Predictions of a model fitted to DFT.

With ML-HSE06 + SOC, we obtain for the junction between In0.1875Ga0.8125As0.4375P0.5625 and GaSb (substrate: InP(001)) (remark: this method failed a lab check) a band offset CBM(second layer) − CBM(first layer) of 0.5 eV.

Calculations on the junction between In0.625Al0.125Ga0.25P and In0.6875Ga0.3125As0.1875P0.8125 (substrate: InP(110)) with ML-HSE06 + SOC (remark: this method failed a lab check) yield a band offset CBM(second layer) − CBM(first layer) of -0.2 eV.

With ML-HSE06 + SOC, we obtain for the junction between In0.5Ga0.5As0.0625Sb0.9375 and AlSb0.5625As0.4375 (substrate: In0.125Al0.875Sb(001)) (remark: this method failed a lab check) a band offset CBM(second layer) − CBM(first layer) of 0.4 eV.

With ML-HSE06 + SOC, we obtain for In0.625Al0.1875Ga0.1875P/GaAs0.3125P0.6875 on GaAs(001) (remark: this method failed a lab check) a band offset CBM(second layer) − CBM(first layer) of 0.0 eV.

With ML-HSE06 + SOC, we obtain for the junction between In0.625Al0.25Ga0.125As and GaSb0.1875As0.8125 (substrate: GaAs0.0625P0.9375(001)) (remark: this method failed a lab check) a band offset CBM(second layer) − CBM(first layer) of 0.4 eV.

Calculations on the junction between In0.0625Al0.625Ga0.3125N and Ga0.75In0.25N (substrate: ZnO(0001)) with ML-HSE06 + SOC (remark: this method failed a lab check) yield a band offset CBM(second layer) − CBM(first layer) of -1.1 eV.

With ML-HSE06 + SOC, we obtain for the junction between In0.25Al0.25Ga0.5As0.75P0.25 and GaSb0.3125As0.6875 (substrate: GaAs(001)) (remark: this method failed a lab check) a band offset CBM(second layer) − CBM(first layer) of -0.1 eV.

Calculations on the junction between InAs and Al0.3125In0.6875As (substrate: InP(001)) with ML-HSE06 + SOC (remark: this method failed a lab check) yield a band offset CBM(second layer) − CBM(first layer) of 0.4 eV.

Calculations on the junction between Ga0.8125Al0.1875N and Zn0.625Mg0.375O (substrate: ZnO(0001)) with ML-HSE06 + SOC (remark: this method failed a lab check) yield a band offset CBM(second layer) − CBM(first layer) of 0.0 eV.

With ML-HSE06 + SOC, we obtain for the junction between Cd0.125Zn0.875Se and GaSb0.5625As0.4375 (substrate: InP(001)) (remark: this method failed a lab check) a band offset CBM(second layer) − CBM(first layer) of 0.1 eV.

With ML-HSE06 + SOC, we obtain for the junction between GaN and In0.125Al0.5Ga0.375N (substrate: Al0.1875Ga0.8125N(10−10)) (remark: this method failed a lab check) a band offset CBM(second layer) − CBM(first layer) of 0.1 eV.

Calculations on GaAs0.8125Sb0.1875/In0.9375Al0.0625As0.25P0.75 on InP(001) with ML-HSE06 + SOC (remark: this method failed a lab check) yield a band offset CBM(second layer) − CBM(first layer) of 0.0 eV.